Compound & Space group & Method & Distance to the next conduction band of its spin [eV] \\
\hline
monoclinic manganese niobium oxide (Mn4Nb2O9) & Cc & ML-r2SCAN+U & 0.0 \\